Estimates for ideal, clean interfaces

We ran ML-r²SCAN+rVV10 on Ir2P(111) [Fm-3m] on top of Ru5Si3(010) [Pbam] and found that its interface separation energy is 3.8 J m⁻².

We ran ML-r²SCAN+rVV10 on P21/c Co2Al9(001) on P-6m2 WC(10-10) and found that its interface separation energy is 4 J m⁻².